orthorhombic PdGe(011)/hexagonal Ti2GaC(0001)
functional: ML-r²SCAN+rVV10
CPD: -0.1 eV

I4/mcm Mo5Si3(110) on Cmce CoGe2(201)
functional: ML-r²SCAN+rVV10
CPD: -0.2 eV

hexagonal Mg(10-10)/TiSi2(001) (Cmcm), lattice match 2
functional: ML-r²SCAN+rVV10
CPD: -0.8 eV

I4/mmm WSi2(110) on Im-3m W(110), fit 2
functional: ML-r²SCAN+rVV10
CPD: -0.7 eV